Machine-learning estimates, not calculations

compound, system, theory, remark, result
bixbyite Sc2O3, La in place of one Sc atom next to S substituting for O, ML-HSE06, -, binding energy associated with La_Sc(+1) + S_O(+4) → La_Sc–S_O(+5) 0.11 eV
rock-salt MgO, complex of P substituting for Mg and a vacant Mg site, ML-HSE06, shallow levels aren't counted, "+2/+1 level, VBM-referenced 0.22 eV"